Estimates, from a fitted model

Columns: ML-estimated band gap [eV]; ML-estimated bulk modulus K [GPa]; ML-estimated Debye characteristic temperature [K]; ML-estimated Vickers hardness [GPa]
Hf0.9Ti0.1O2 [No. 137]: 4.15 184 440 10.8
Nd2HfSe5: 0.84 74 240 2.95
TmIS2: 2.08 33.6 180 1.95
Sr3Ta2CaO9: 4.61 126 430 8.3
K1.9Rb0.1GeLi2S4: 3.41 23.9 260 1.63
Sr3N2: 0.99 61 290 3.45
Pb0.94Ag0.06Se: 0.30 51 160 0.54
TiSn7S16: 1.76 34.1 250 2.08
Ca2As2Se7 [No. 74]: 1.61 31.4 200 1.41
ScKTe1.5Se0.5: 1.60 34.1 220 1.54
Li5Al0.25Ga0.75Se4: 3.23 36.5 290 1.96
RbDy0.75Fe0.25S2: 1.83 40.0 230 1.95
Cs6Hg3SnF14: 3.97 28.8 160 1.23
Al0.16Ga3.84Cu2Te7: 1.17 42.1 220 2.62
NbCu3Se0.11S3.89: 2.56 43.3 290 3.33
HoFeCuSe3: 0.96 55 220 2.30